ML estimates (not first-principles results):

[ML-r²SCAN with HSE06 band edges] Cd3ZnP8 [P21], Na on Cd's site, in the growth that favours it most (remark: further charges may be stable): defect formation enthalpy with the Fermi energy at midgap = 0.4 eV